Surrogate-model predictions for possibly hypothetical materials:

Calculations on arsenic replacing selenium in HgZn3Se4 (Pmn2_1, No. 31) with an ML model of the study of a defect (r2SCAN+rVV10, against HSE06's band edges, with one trapped carrier's self-interaction removed) (remark: further charges may be stable) yield a defect's formation energy in mid-gap, under the growth that favours it of 1.04 eV. With ML-r2SCAN+rVV10 with HSE06 band edges, we obtain for niobium carbide (100) [Fm-3m] on top of tantalum oxynitride (11-1) [P2_1/c] (remark: this method failed a lab check) an electron barrier of 0.47 eV. With ML-r2SCAN+rVV10 with HSE06 band edges, we obtain for the lutetium niobate (22-1) [C2/c]/copper gallium telluride (110) [I-42d] heterojunction a valence offset (film less substrate) of -3.63 eV. With ML-r2SCAN+rVV10 with HSE06 band edges, we obtain for 1L MoSi2N4/tantalum(110) (remark: this method failed a lab check) an electron barrier of 0.61 eV. With ML-r2SCANh, we obtain for LiLa7Ta7IO32 (P1, No. 1) an energy of formation of -3.20 eV per atom. Calculations on the (110) surface of Sr2Rh2B (C2/c) with ML-DFT-r2SCAN yield a work function of 2.28 eV. With ML-r2SCAN with HSE06 band edges, we obtain for SiGe(001) contacted by iron (remark: this method failed a lab check) an electron barrier of 0.68 eV. With ML-r2SCAN with HSE06 band edges, we obtain for a gallium-on-nitrogen antisite defect in Ga15RhON15 (Cm, No. 8) (in the growth environment that most promotes this defect) (remark: further charges may be stable) a formation energy with Fermi level in mid gap of 4.42 eV. With ML-DFT-r2SCAN, we obtain for La2PtO5 (P2_1, No. 4) an energy of formation of -2.61 eV per atom. Calculations on the interface of Ga0.0625Al0.9375Sb with Ga0.0625In0.9375As, (001) orientation, at the in-plane lattice constant of InP with ML-HSE06 + spin-orbit coupling (remark: this method failed a lab check) yield a hole barrier from the first layer into the second of 0.37 eV. With ML-HSE06 + spin-orbit coupling, we obtain for the interface of indium arsenide with Al0.5625In0.4375As, (001) orientation, at the in-plane lattice constant of GaSb (remark: this method failed a lab check) a hole barrier from the first layer into the second of 0.10 eV. With ML-HSE06 + spin-orbit coupling, we obtain for the interface of germanium with GaSb0.5As0.5, (001) orientation, at the in-plane lattice constant of GaAs (remark: this method failed a lab check) a hole barrier from the first layer into the second of -0.03 eV.